Surrogate-model predictions

bixbyite indium oxide [Ia-3, cubic], Cu atom occupying an In lattice site paired with a Si atom occupying an In lattice site (CuIn–SiIn) | surrogate HSE (remark: shallow levels aren't counted) | acceptor level (0/−) above Ev: 1.66 eV
3C-silicon carbide, Cu atom occupying a C lattice site paired with a Ga atom occupying a C lattice site (CuC–GaC) | ML-HSE (remark: shallow levels aren't counted) | acceptor level (0/−) above Ev: 1.37 eV
α-alumina, Zn atom occupying an Al lattice site paired with Be at an interstitial site (Zn_Al–Be_i) | ML-predicted HSE (remark: shallow levels aren't counted) | double donor level (2+/+) above Ev: 0.07 eV
monoclinic zirconia, B atom occupying a Zr lattice site paired with an In atom occupying a Zr lattice site (BZr–InZr) | ML-estimated HSE (remark: shallow levels aren't counted) | double donor level (2+/+) above Ev: 0.26 eV
cubic scandium oxide [Ia-3, cubic], Ca atom occupying a Sc lattice site paired with a F atom occupying an O lattice site (CaSc–FO) | ML-HSE (remark: shallow levels aren't counted) | double acceptor level (−/2−) above Ev: 5.67 eV
monoclinic hafnium oxide [P21/c, monoclinic], Mn atom occupying a Hf lattice site paired with vanadium at an interstitial site | ML-estimated HSE (remark: shallow levels aren't counted) | double acceptor level (−/2−) above Ev: 4.47 eV
hexagonal boron nitride, Be atom occupying a B lattice site paired with a Ge atom occupying a B lattice site (BeB–GeB) | surrogate HSE (remark: shallow levels aren't counted) | transition level (0/2−) above Ev: 4.2 eV
monoclinic ordered Hf0.5Zr0.5O2 [Pc, monoclinic], F atom occupying an O lattice site paired with a Ga atom occupying a Zr lattice site (FO–GaZr), atomically ordered alloy | surrogate HSE (remark: shallow levels aren't counted) | transition level (0/2−) above Ev: 5.03 eV